Task: estimate the ML-r²SCAN result for Al₃SiGe₃Mo₁₈Pt₄ (#47).
Answer: bulk modulus 246 GPa

Q: What does ML-r²SCAN give for a neutral V_As center in As₂Ga₃ (#156) (As-rich)?
A: The formation energy is 2.55 eV.

Task: estimate the ML-r²SCAN result for AgGaSiTe₄ (#161) (remark: without LO-TO splitting).
Answer: highest zone-center phonon frequency 346 cm-1

Q: What does ML-r2SCAN+rVV10 give for Be₅Ca₃S₈ (#166)?
A: The formation energy is -1.52 eV/atom.

Q: What does ML-r2SCAN+rVV10 give for LuMg₄InSn₂Ge₂ (#160)?
A: The bulk modulus is 55 GPa.

Task: estimate the ML-r2SCAN with HSE06 band edges result for a La_Ca center in double perovskite Ca₂MgWO₆ (in the growth that favours it most) (remark: further charges may be stable).
Answer: formation energy with Fermi level in mid gap -1.42 eV

Task: estimate the ML-r²SCAN result for Ga₃P₆N₁₃ (#160).
Answer: electronic permittivity by r2SCAN 4.36

Q: What does ML-r2SCAN+rVV10 give for double-layer V₂PdSe₆ (remark: this method failed a lab check)?
A: The work of separation is 0.378 J/m².

Task: estimate the ML-r2SCAN+rVV10 with HSE06 band edges result for Pm-3m ZrIr3(110) on Pm-3m BaSnO3(110) (remark: this method failed a lab check).
Answer: electron barrier -0.40 eV

Q: What does ML-r2SCAN with HSE06 band edges give for the ZnTe(110)–Y₂C interface (remark: this method failed a lab check)?
A: The electron barrier is 0.63 eV.

Task: estimate the ML-r2SCAN+rVV10 with HSE06 band edges result for an O_Bi center in Ba₂BiInSe₅ (#36) (remark: further charges may be stable).
Answer: transition level above valence band (+1/0) 0.49 eV

Task: estimate the ML-r2SCAN+rVV10 result for the iridium–sulfur anti-site defect pair in IrAsS (#31) (charge: 0).
Answer: energy to exchange two nearby atoms 4.77 eV

Task: estimate the ML-r2SCAN+rVV10 result for MgO(100) [Fm3̄m]/TlCl(100) [Pm3̄m] (remark: this method failed a lab check).
Answer: work of separation 0.27 J/m²

Q: What does an ML model of a dielectric-dependent hybrid+SOC give for the β-(InₓGa₁₋ₓ)₂O₃ (x = 0.25)/β-AlGaO₃ heterojunction grown on β-Al₀.₅Ga₁.₅O₃(001) (remark: this method failed a lab check)?
A: The electron barrier from the first layer into the second is 1.33 eV.

Q: What does ML-r²SCAN give for H₁₄Pb₂₁Cl₁₂O₂₀F₄ (#155)?
A: The mean electron effective mass is 1.65 m_e.

Q: What does ML-r2SCAN with HSE06's shift give for Al-B-O glass (cation ratio Al:B = 56:44) (remark: a learned potential made the glass; this method failed a lab check)?
A: The estimated Tauc gap is 6.55 eV.

Task: estimate the ML-r2SCAN+U result for AlCrSiO₆ (#102) (remark: without LO-TO splitting).
Answer: highest zone-center phonon frequency 859 cm-1

Q: What does ML-r²SCAN give for ordered Zn₀.₈Cd₀.₂Te₀.₅S₀.₅ (#82)?
A: The estimated band gap is 1.75 eV.

Q: What does ML-r2SCAN+D3 give for Se-Sb-Te-Ge glass (28 at.% Sb, 22 at.% Te and 4 at.% Ge, balance Se) (remark: a learned potential made the glass)?
A: The formation energy is -0.09 eV/atom.

Task: estimate the ML-r2SCAN+rVV10 result for tantalum germanium niobium oxide glass (Ge/(Ta+Ge+Nb) = 0.24, Nb/(Ta+Ge+Nb) = 0.19) (remark: a learned potential made the glass).
Answer: formation energy -2.71 eV/atom

Task: estimate the ML-r²SCAN result for Sr₂Pt₃AlGa₄ (#115).
Answer: plasma frequency 4.78 eV

Task: estimate the ML-r²SCAN result for TiAl₂ (#194).
Answer: phonon-limited resistivity at 300 K 35.6 μΩ cm

Q: What does ML-r²SCAN give for amorphous Si80Ti12Ta8 oxide (remark: a learned potential made the glass)?
A: The formation energy is -2.94 eV/atom.

Task: estimate the ML-r2SCAN+rVV10 result for double-layer Ba₂FeO₃Br (remark: this method failed a lab check).
Answer: work of separation 0.329 J/m²